ML-r2SCAN+rVV10 with HSE06 band edges predicts that the ML MoSe2/CuZn(110) interface (remark: this method failed a lab check) has an electron barrier of 0.58 eV.
ML-r2SCAN+rVV10 with HSE06 band edges gives monolayer PtS2 on Pd(100) (remark: this method failed a lab check) an electron barrier of 1.23 eV.
ML-r2SCAN+rVV10 with HSE06 band edges gives the ML α-In2Se3 (tetrahedral In down)/Al(100) interface (remark: this method failed a lab check) an electron barrier of 0.33 eV.
ML-r2SCAN+rVV10 with HSE06 band edges gives monolayer WSSe (Se side down) on Rh(110) (remark: this method failed a lab check) an electron barrier of 1.08 eV.
ML-r2SCAN+rVV10 with HSE06 band edges predicts that the ML PtSe2/AuIn2(111) interface (remark: this method failed a lab check) has an electron barrier of 0.75 eV.
ML-r2SCAN+rVV10 with HSE06 band edges gives monolayer GaTe on VN(100) (remark: this method failed a lab check) an electron barrier of 0.41 eV.
ML-r2SCAN+rVV10 with HSE06 band edges gives monolayer ZrSe2 on Ir(110) (remark: this method failed a lab check) an electron barrier of 0.48 eV.
ML-r2SCAN+rVV10 with HSE06 band edges gives monolayer SnO on Co(10-10) (remark: this method failed a lab check) an electron barrier of 1.78 eV.